Machine-learning estimates, not calculations

Task: estimate the estimated r2SCAN+rVV10 result for Pnma TiSi(210) on P4132 Ta3Al2C(100).
Answer: work of separation W$_{sep}$ 3.4 J m-2

Task: estimate the estimated r2SCAN+rVV10 result for a film of FeP$_{2}$ (001) (Pnnm) on CaCN$_{2}$ (11$\bar{2}$0) (R$\bar{3}$m).
Answer: work of separation W$_{sep}$ 0.96 J m-2

Q: What does estimated r2SCAN+rVV10 give for a film of YZn (100) (Pm$\bar{3}$m) on CaGeN$_{2}$ (100) (I$\bar{4}$2d) (remark: this method failed a lab check: work of separation)?
A: The work of separation W$_{sep}$ is 3.45 J m-2.

Task: estimate the estimated r2SCAN+rVV10 result for a film of Ti$_{3}$Al (0001) (P6$_{3}$/mmc) on Ca$_{2}$Ge (100) (Pnma) (remark: this method failed a lab check: work of separation).
Answer: work of separation W$_{sep}$ 1.57 J m-2

Task: estimate the estimated r2SCAN+rVV10 result for a film of BaBiO$_{3}$ (001) (C2/m) on HfO$_{2}$ (101) (P4$_{2}$/nmc).
Answer: work of separation W$_{sep}$ 0.95 J m-2

Task: estimate the estimated r2SCAN+rVV10 result for a film of PrHg (110) (Pm$\bar{3}$m) on TaB (111) (Cmcm).
Answer: work of separation W$_{sep}$ 2.55 J m-2

Q: What does estimated r2SCAN+rVV10 give for a film of Co$_{2}$MnSi (110) (Fm$\bar{3}$m) on CuGaSe$_{2}$ (110) (I$\bar{4}$2d) (remark: this method failed a lab check: work of separation)?
A: The work of separation W$_{sep}$ is 1.75 J m-2.

Task: estimate the estimated r2SCAN+rVV10 result for a film of Ti$_{3}$InN (110) (Pm$\bar{3}$m) on Nb$_{3}$Al$_{2}$C (110) (P4$_{1}$32).
Answer: work of separation W$_{sep}$ 4.04 J m-2

Task: estimate the estimated r2SCAN+rVV10 result for a film of ScAlN$_{2}$ (010) (Pmc2$_{1}$) [wurtzite (10-10)] on LaYO$_{3}$ (100) (Pnma).
Answer: work of separation W$_{sep}$ 1.84 J m-2

Task: estimate the estimated r2SCAN+rVV10 result for a film of W$_{5}$Si$_{3}$ (101) (I4/mcm) on MoO$_{2}$ (10$\bar{1}$) (P2$_{1}$/c).
Answer: work of separation W$_{sep}$ 2.8 J m-2

Q: What does estimated r2SCAN+rVV10 give for P3121 GeO2(10-10) on R-3m Bi2Te2Se(0001)?
A: The work of separation W$_{sep}$ is 0.62 J m-2.

Task: estimate the estimated r2SCAN+rVV10 result for Sr(001) on Li2SiO3(100) (lithium metasilicate structure) (remark: this method failed a lab check: a work of adhesion's change between two substrates).
Answer: work of separation W$_{sep}$ 0.34 J m-2